Estimates, from a fitted model

For each compound: ML-estimated fundamental gap [electronvolts]; ML-estimated volume per atom [Å³]
Ag1.7Cs0.3Mn3Te4 1.31 29
Cr4 Cs6 Ge3 Hg2 Se17 1.43 31
FeSi4 0.44 13.8
Cs₃Bi₀.₃Sb₁.₇Br₉ 2.45 38
Ag1 O6 P2 1.77 12.9
RbHoW2O8 4.25 13.5
Sn₀.₉₄In₀.₀₆S 1.08 25
Ge₀.₉₂Al₀.₀₈ 0.73 22
MgScCuS3 2.12 17.8
NaYb0.9Cr0.1Se2 1.57 24
Bi1 Li1 O1 S1 1.39 17.3
Ge₀.₀₁Te₀.₀₁Cd₀.₉₉S₀.₉₉ 2.41 25
Ga₁.₆Cu₀.₂₆Se₂.₇₄ 1.83 24
Sr2ZnGe2Se6O (space group P-421m) 2.52 26
Zn3CdGa2Ag2Se8 1.76 24
GaAs₀.₉₄N₀.₀₆ 1.20 22